Neural-network predictions for known or invented materials.

ML-DFT-r2SCAN run on amorphous Si₂₈.₇Ti₃.₉Al₂.₅O₅₇.₂N₇.₈ (remark: a learned potential made the glass) finished: formation energy per atom = -2.7 eV/atom
ML-r2SCAN+D3 run on amorphous germanium-arsenic-selenium-sulfur (28 at.% Ge, 34 at.% As, 10 at.% Se and 28 at.% S) (remark: a learned potential made the glass) finished: formation energy per atom = -0.1 eV/atom
ML-DFT-r2SCAN run on amorphous As83Al12Ta5 oxide (remark: a learned potential made the glass) finished: formation energy per atom = -2.0 eV/atom
ML-r2SCAN+D3 run on amorphous gallium-germanium-tellurium-selenium (13 at.% Ga, 17 at.% Ge, 31 at.% Te and 39 at.% Se) (remark: a learned potential made the glass) finished: formation energy per atom = -0.2 eV/atom